A fitted model's guesses.

When Fr2LiAs (space group P63/mmc) is calculated with ML-r²SCAN+rVV10, the predicted lowest direct bandgap including spin-orbit interaction is 0.47 eV. When Na1 O4 Os1 Rb1 (space group I4̄) is calculated with ML-HSE06, the predicted lowest direct bandgap including spin-orbit interaction is 2.66 eV. We ran ML-r²SCAN+rVV10 on Ca2 Pa1 Rb3 Te6 (space group C2/m) and found that its predicted lowest direct bandgap including spin-orbit interaction is 1.31 eV. We ran ML-r2SCAN on K4Au2O (space group I4/mmm) and found that its predicted lowest direct bandgap including spin-orbit interaction is 0.74 eV. When C₄H₂O₄Pb (space group P2₁/c) is calculated with ML-HSE06, the predicted lowest direct bandgap including spin-orbit interaction is 4.39 eV. When Hf2 Li3 S12 Sc1 Se1 Y2 (space group Imma) is calculated with ML-r2SCAN, the predicted lowest direct bandgap including spin-orbit interaction is 1.42 eV. When Ca1 O1 Rb1 Te2 Y1 (space group Cmcm) is calculated with ML-HSE06, the predicted lowest direct bandgap including spin-orbit interaction is 2.15 eV. When Sr2SbNbO6 (space group Pn-3) is calculated with ML-r2SCAN, the predicted lowest direct bandgap including spin-orbit interaction is 1.86 eV.